Formula & Symmetry & System & Functional & Result \\
\hline
Ti₉ScC₉ (010) & No. 2 & - & ML-DFT (PBEsol) & surface energy 1.80 J/m2 \\
Bi₂EuS₄ & No. 62 & - & ML-r2SCANh & static dielectric constant 37.5 \\
NbMn₃Ta₄Hf₂ & No. 10 & - & ML-r2SCAN meta-GGA & phonon-limited resistivity at 300 K 49 μΩ cm \\
cubic Nd₂O₃ & - & neutral neodymium vacancy (V_Nd), μ_Nd at the Nd-rich limit & ML-r2SCAN meta-GGA & formation energy 13.25 eV \\